Surrogate-model predictions for known or invented materials (not first-principles results):

With ML-r²SCAN, we obtain for a-BiPON (33.3 at.% Bi, 8.3 at.% P, 33.9 at.% O and 24.5 at.% N) (remark: a learned potential made the glass) a zero-frequency dielectric constant of 26.3.
Calculations on a-Ge-Se-As (39 at.% Se and 17 at.% As, balance Ge) with ML-r²SCAN (remark: a learned potential made the glass) yield a zero-frequency dielectric constant of 18.4.
With ML-r²SCAN, we obtain for a-Te-Ge-Se (25 at.% Ge and 3 at.% Se, balance Te) (remark: a learned potential made the glass) a zero-frequency dielectric constant of 26.8.
Calculations on a-Si:H (32 at.% H, mass density 1.986 g cm⁻³) with ML-r²SCAN (remark: a learned potential made the glass) yield a zero-frequency dielectric constant of 11.5.
With ML-r²SCAN, we obtain for amorphous silicon zinc gallium germanium oxide (Si₀.₃₈Zn₀.₂₇Ga₀.₂₆Ge₀.₀₉O₁.₆) (remark: a learned potential made the glass) a zero-frequency dielectric constant of 7.7.
With ML-r²SCAN, we obtain for amorphous lanthanum calcium aluminum oxide (La₀.₅₃Ca₀.₃₅Al₀.₁₂O₁.₃₂₅) (remark: a learned potential made the glass) a zero-frequency dielectric constant of 20.3.
Calculations on a-ITZO (Sn:In:Zn = 78:11:11) with ML-r²SCAN (remark: a learned potential made the glass) yield a zero-frequency dielectric constant of 14.8.
With ML-r²SCAN, we obtain for amorphous Ti39Zr39Al22 oxide (remark: a learned potential made the glass) a zero-frequency dielectric constant of 21.7.
With ML-r²SCAN, we obtain for a-IGTO (Sn:Ga:In = 49:34:17) (remark: a learned potential made the glass) a zero-frequency dielectric constant of 14.0.
Calculations on amorphous Si84Ta16 oxynitride with 67% N with ML-r²SCAN (remark: a learned potential made the glass) yield a zero-frequency dielectric constant of 9.2.
With ML-r²SCAN, we obtain for a-HfSrZrON (25.5 at.% Hf, 8.7 at.% Sr, 3.8 at.% Zr, 51.5 at.% O and 10.5 at.% N) (remark: a learned potential made the glass) a zero-frequency dielectric constant of 18.5.
With ML-r²SCAN, we obtain for amorphous indium zinc zirconium aluminum oxide (In₀.₃₂Zn₀.₂₈Zr₀.₂₂Al₀.₁₈O₁.₄₇) (remark: a learned potential made the glass) a zero-frequency dielectric constant of 15.8.